Estimates for ideal, clean interfaces

Task: estimate the ML-estimated r²SCAN+rVV10 result for cubic GaP(110)/cubic La₂O₃(110).
Answer: work of separation 1.45 J/m²